Approximate values from a learned model for possibly hypothetical materials (not simulated directly):

- Sr2Cd2As2S in R-3m: ML-r2SCAN+rVV10 Debye temperature of the mean phonon frequency 251 K
- SrCaMgZnBi4 in No. 25: ML-r2SCAN+rVV10 Debye temperature of the mean phonon frequency 201 K
- LaFeSi3 in No. 107: ML-r²SCAN Debye temperature of the mean phonon frequency 432 K
- Th3SnO8 in No. 121: ML-r²SCAN Debye temperature of the mean phonon frequency 603 K
- Ca2MnCr9O18 in No. 148: ML-r²SCAN Debye temperature of the mean phonon frequency 773 K
- V2Co21B6 in Fm-3m: ML-r²SCAN Debye temperature of the mean phonon frequency 552 K
- TeSO4 in No. 9: ML-r²SCAN Debye temperature of the mean phonon frequency 748 K
- MgCd2CrN4 in No. 31: ML-r²SCAN Debye temperature of the mean phonon frequency 723 K
- PbPtTeO6 in P-31c: ML-r²SCAN Debye temperature of the mean phonon frequency 694 K
- Sc3MgN in No. 10: ML-r²SCAN Debye temperature of the mean phonon frequency 486 K
- Y7Al2Te2 in No. 44: ML-r²SCAN Debye temperature of the mean phonon frequency 260 K
- Li2GeS3 in No. 15: ML-r²SCAN Debye temperature of the mean phonon frequency 432 K
- Be2InTaO6 in No. 14: ML-r²SCAN Debye temperature of the mean phonon frequency 868 K
- Sc2VWO6 in No. 15: ML-r2SCAN+U Debye temperature of the mean phonon frequency 695 K
- SrRu2O8 in No. 12: ML-r²SCAN Debye temperature of the mean phonon frequency 639 K
- La3ScGaBi3Ir8O24 in C2/c: ML-r²SCAN Debye temperature of the mean phonon frequency 642 K
- SbZnZrO6 in No. 1: ML-r²SCAN Debye temperature of the mean phonon frequency 679 K
- Ba2PdS4 in No. 55: ML-r2SCAN+rVV10 Debye temperature of the mean phonon frequency 328 K
- AgBaPO4 in No. 62: ML-r²SCAN Debye temperature of the mean phonon frequency 734 K
- CaCuTc2O6 in No. 14: ML-r²SCAN Debye temperature of the mean phonon frequency 667 K
- K2Sr3Zr2Si2O12 in No. 2: ML-r²SCAN Debye temperature of the mean phonon frequency 690 K
- Li2SnSe3 in No. 36: ML-r²SCAN Debye temperature of the mean phonon frequency 357 K
- K6Ba4MgCo2O10 in No. 2: ML-r2SCAN+U Debye temperature of the mean phonon frequency 410 K
- Ba3MnThS6 in No. 167: ML-r2SCAN+rVV10 Debye temperature of the mean phonon frequency 302 K
- TlAuS2 in No. 166: ML-r²SCAN Debye temperature of the mean phonon frequency 294 K
- NaSr3IrO6 in No. 11: ML-r²SCAN Debye temperature of the mean phonon frequency 554 K
- ScAgGe in P-62m: ML-r²SCAN Debye temperature of the mean phonon frequency 295 K
- Mg8Zr in No. 139: ML-r²SCAN Debye temperature of the mean phonon frequency 343 K
- Na2TiSi2O7 in No. 2: ML-r²SCAN Debye temperature of the mean phonon frequency 847 K
- Mo3Cu4 in No. 71: ML-r²SCAN Debye temperature of the mean phonon frequency 352 K
- Al2Te3 in No. 44: ML-r2SCAN+rVV10 Debye temperature of the mean phonon frequency 326 K
- RbSnP in No. 186: ML-r2SCAN+rVV10 Debye temperature of the mean phonon frequency 275 K